Surrogate-model predictions

[estimated r2SCAN+rVV10] half-Heusler ZrCoBi (110) with a hexagonal close-packed Lu (0001) overlayer (remark: this method failed a lab check: work of separation): work of separation = 2.84 J m-2
[estimated r2SCAN+rVV10] P63/mmc La(0001) on R-3m RbSmO2(0001) (remark: this method failed a lab check: work of separation): work of separation = 0.28 J m-2
[estimated r2SCAN+rVV10] orthorhombic AuSn4 (010) with an orthorhombic YGe (010) overlayer: work of separation = 1.61 J m-2
[estimated r2SCAN+rVV10] tetragonal V3B2 (110) with a hexagonal HfB2 (0001) overlayer: work of separation = 7.23 J m-2
[estimated r2SCAN+rVV10] t-ZrO2 (001) with an orthorhombic Ir3Si4 (100) overlayer (remark: this method failed a lab check: work of separation): work of separation = 1.79 J m-2
[estimated r2SCAN+rVV10] CrSi2-type TaGe2 (10-10) with a cubic LuPd (110) overlayer: work of separation = 3 J m-2
[estimated r2SCAN+rVV10] hexagonal ScB2 (0001) with a cubic Cu3Au (100) overlayer: work of separation = 4.54 J m-2
[estimated r2SCAN+rVV10] cubic BN (110) with a cubic Fe4N (100) overlayer (remark: this method failed a lab check: work of separation): work of separation = 3.12 J m-2
[estimated r2SCAN+rVV10] cubic Xe (110) with a face-centered cubic Ag (111) overlayer (remark: this method failed a lab check: work of separation): work of separation = 0.21 J m-2
[estimated r2SCAN+rVV10] cubic YPd3 (110) with a cubic Mo3Ge (110) overlayer: work of separation = 4.28 J m-2
[estimated r2SCAN+rVV10] AgMg (110)/rutile-type SnO2 (110) interface (remark: this method failed a lab check: a work of adhesion's change between two substrates): work of separation = 2.01 J m-2
[estimated r2SCAN+rVV10] trirutile MgSb2O6 (001) with a tetragonal SnO2 (110) overlayer: work of separation = 1.71 J m-2